Surrogate-model predictions

Within ML-HSE06, Sc on Zr's site next to Te on O's site in monoclinic ZrO2 (remark: shallow levels aren't counted) is found to have a transition level for +1/-1 relative to the VBM of 2.23 eV.